Values estimated by a neural network for materials that may not exist (not simulated directly).

Task: estimate the ML-r2SCAN+rVV10 result for melt-quenched amorphous Ti0.73Si0.19Al0.08O0.603N0.905 (remark: a learned potential made the glass).
Answer: Young's modulus 164 GPa